# Values estimated by a neural network for materials that may not exist (not first-principles results)

When Ni2AlGe3 in P-4m2 is calculated with ML-DFT (r2SCAN), the ε″ (interband, 3 eV) is 18.7.
We ran ML-DFT (r2SCAN) on Co5Al13Si14 in P-3m1, No. 164 and found that its ε″ (interband, 3 eV) is 22.2.
We ran ML-DFT (r2SCAN) on GaSi12Sn3Pd6Pt2 in R3m, No. 160 and found that its ε″ (interband, 3 eV) is 16.6.
We ran ML-DFT (r2SCAN) on CrFe7Co2Ge4C3 in Pbam and found that its ε″ (interband, 3 eV) is 14.8.
We ran ML-DFT (r2SCAN) on AuZr5Sb3 in Pmmm, No. 47 and found that its ε″ (interband, 3 eV) is 12.2.
We ran ML-DFT (r2SCAN) on Zn2Ca3Nd in P4mm, No. 99 and found that its ε″ (interband, 3 eV) is 5.15.
We ran ML-DFT (r2SCAN) on Zr4FeAl3 in P4/mmm and found that its ε″ (interband, 3 eV) is 17.3.
When Ca3Pr2Cd5Sb8 in I4/mmm is calculated with ML-r²SCAN+rVV10, the ε″ (interband, 3 eV) is 19.5.
When Ga8In3Zn3 in Immm, No. 71 is calculated with ML-DFT (r2SCAN), the ε″ (interband, 3 eV) is 8.2.
We ran ML-DFT (r2SCAN) on La2Y5Si2Ru2Au2 in Cmcm, No. 63 and found that its ε″ (interband, 3 eV) is 11.8.
We ran ML-DFT (r2SCAN) on AuPt12La4 in Im-3m, No. 229 and found that its ε″ (interband, 3 eV) is 16.4.
We ran ML-DFT (r2SCAN) on Cu3AlTi4La5 in P-4m2, No. 115 and found that its ε″ (interband, 3 eV) is 11.5.
When Os3Zn2B5 in C2, No. 5 is calculated with ML-DFT (r2SCAN), the ε″ (interband, 3 eV) is 16.0.
We ran ML-DFT (r2SCAN) on Hg2LaSb2 in P4/nmm, No. 129 and found that its ε″ (interband, 3 eV) is 17.9.
When Sn3In6ZnV2 in Fddd, No. 70 is calculated with ML-DFT (r2SCAN), the ε″ (interband, 3 eV) is 19.5.
We ran ML-DFT (r2SCAN) on CsLiTi in P6_3/mmc, No. 194 and found that its ε″ (interband, 3 eV) is 6.01.
We ran ML-r²SCAN+rVV10 on CaGeP in P4/nmm, No. 129 and found that its ε″ (interband, 3 eV) is 7.72.
We ran ML-DFT (r2SCAN) on Sn2In3YBa3 in P-6m2, No. 187 and found that its ε″ (interband, 3 eV) is 13.0.
When Pt7Pd2IrMn in P4mm, No. 99 is calculated with ML-DFT (r2SCAN), the ε″ (interband, 3 eV) is 13.0.
When In3La9Sr in C2/m, No. 12 is calculated with ML-DFT (r2SCAN), the ε″ (interband, 3 eV) is 9.2.
When NiSrAs in I4_1md, No. 109 is calculated with ML-DFT (r2SCAN), the ε″ (interband, 3 eV) is 4.59.
We ran ML-DFT (r2SCAN) on GaCaPtMg3Y3 in P-6, No. 174 and found that its ε″ (interband, 3 eV) is 7.15.
When GaSr4P4 in P4_2/nmc, No. 137 is calculated with ML-r²SCAN+rVV10, the ε″ (interband, 3 eV) is 5.10.
We ran ML-DFT (r2SCAN) on Rh2NiTi in I4/mmm, No. 139 and found that its ε″ (interband, 3 eV) is 27.9.